Estimated by a model fitted to DFT

At the estimated r2SCAN+rVV10 level, tantalum phosphide (103)/ScNi₂(110) shows a work of separation per unit area of 3.61 J/m2.
At the estimated r2SCAN+rVV10 level, polar orthorhombic zirconia(100)/calcium molybdate (001) shows a work of separation per unit area of 2.22 J/m2.
According to estimated r2SCAN+rVV10, the zirconium(0001)–strontium fluoride (110) interface (remark: this method failed a lab check: a work of adhesion's change between two substrates) has an interface separation energy of 0.89 J/m2.
At the estimated r2SCAN+rVV10 level, iron platinum (001)/rhodium monotelluride (10-10) shows a work of separation per unit area of 2.98 J/m2.
According to estimated r2SCAN+rVV10, P-6m2 LiPd(0001) on P63/mmc K3Sb(0001) (remark: this method failed a lab check: work of separation) has a work of separation per unit area of 0.84 J/m2.
At the estimated r2SCAN+rVV10 level, the palladium(001)–ε-TaN-type tantalum nitride (10−11) interface (remark: this method has passed no lab check, and failed one on pairs that react) shows an interface separation energy of 3.63 J/m2.
At the estimated r2SCAN+rVV10 level, molybdenum monocarbide (10-10)/copper niobium selenide (100) (remark: this method failed a lab check: work of separation) shows a work of separation per unit area of 1.1 J/m2.
At the estimated r2SCAN+rVV10 level, aluminum(100)/sodium telluride (110) (remark: this method failed a lab check: work of separation) shows a work of separation per unit area of 0.46 J/m2.
At the estimated r2SCAN+rVV10 level, the aluminum(111)–ditantalum boride (101) interface (remark: this method has passed no lab check, and failed one on pairs that react) shows an interface separation energy of 3.69 J/m2.
According to estimated r2SCAN+rVV10, the tantalum(110)–Ti-terminated titanium silicon carbide (0001) interface (remark: this method has passed no lab check, and failed one on pairs that react) has an interface separation energy of 4.7 J/m2.
According to estimated r2SCAN+rVV10, indium monotelluride (100)/silicon carbide (100) (F-43m) (remark: this method failed a lab check: work of separation) has a work of separation per unit area of 2.72 J/m2.
At the estimated r2SCAN+rVV10 level, ZrPtGe(001)/titanium disilicide (021) (Cmcm) shows a work of separation per unit area of 3.07 J/m2.
At the estimated r2SCAN+rVV10 level, Sr₂Ru₃O₁₀(10-1)/Cu₆Sn₅(001) shows a work of separation per unit area of 1.81 J/m2.
According to estimated r2SCAN+rVV10, ScPd₃(110)/V₂MoO₈(010) (remark: this method failed a lab check: work of separation) has a work of separation per unit area of 3.02 J/m2.
According to estimated r2SCAN+rVV10, P4/nmm SrHCl(001) on P-3m1 Sm2O2S(0001) has a work of separation per unit area of 0.34 J/m2.
According to estimated r2SCAN+rVV10, tellurium trioxide (11-20)/copper zinc germanium sulfide (001) has a work of separation per unit area of 1.03 J/m2.
According to estimated r2SCAN+rVV10, Y(0001) on PbWO4(101) (scheelite structure) (remark: this method failed a lab check: a work of adhesion's change between two substrates) has an interface separation energy of 2.09 J/m2.
At the estimated r2SCAN+rVV10 level, praseodymium oxychloride (001)/indium phosphide (110) shows a work of separation per unit area of 0.38 J/m2.
At the estimated r2SCAN+rVV10 level, Os(0001) on Sc-ended ScB2(11−21) (aluminium diboride structure) (remark: this method has passed no lab check, and failed one on pairs that react) shows an interface separation energy of 3.08 J/m2.
According to estimated r2SCAN+rVV10, F-43m ScPtSb(110) on I-42d AgInTe2(110) has a work of separation per unit area of 1.46 J/m2.
At the estimated r2SCAN+rVV10 level, YGe₃(021)/TaRu(111) shows a work of separation per unit area of 3.61 J/m2.
According to estimated r2SCAN+rVV10, body-centered cubic tungsten(111)/zirconium triselenide (101) (remark: this method failed a lab check: work of separation) has a work of separation per unit area of 2.65 J/m2.
At the estimated r2SCAN+rVV10 level, lithium(110)/molybdenum monocarbide (11-20) shows a work of separation per unit area of 2.48 J/m2.
At the estimated r2SCAN+rVV10 level, PdGa(100)/orthorhombic strontium zirconate (001) (remark: this method failed a lab check: work of separation) shows a work of separation per unit area of 1.04 J/m2.